Within ML-r²SCAN+D3, a-Te26S26As23Ga15Sn10 (remark: a learned potential made the glass) is found to have a predicted Eg excluding tail states of 1.3 eV. Within ML-r2SCAN, amorphous La44Sb32Y17Mg7 oxide (remark: a learned potential made the glass) is found to have a predicted bandgap energy with band tails included of 3.5 eV. a-Si0.47Sc0.27Mg0.26OxNy (N/(N+O) = 0.25) was studied in ML-r2SCAN (remark: a learned potential made the glass), where its predicted bandgap energy with band tails included equals 3.3 eV. Within ML-HSE06, a-SiO2-MgO-Y2O3 (35.6 mol% MgO and 14.9 mol% Y2O3, balance SiO2) (remark: a learned potential made the glass) is found to have a predicted bandgap energy with band tails included of 5.5 eV. Within ML-r2SCAN, amorphous Sc2O3-doped SiO2 (17.6 mol% Sc2O3) (remark: a learned potential made the glass) is found to have a predicted bandgap energy with band tails included of 4.3 eV. amorphous Si86Mg14 oxynitride with 18% N was studied in ML-HSE06 (remark: a learned potential made the glass), where its predicted bandgap energy with band tails included equals 4.8 eV. a-Te54Ge46 was studied in ML-r²SCAN+D3 (remark: a learned potential made the glass), where its predicted Eg excluding tail states equals 0.9 eV. Within ML-HSE06, amorphous As25Ge16S54Se5 (remark: a learned potential made the glass) is found to have a predicted Eg excluding tail states of 2.8 eV.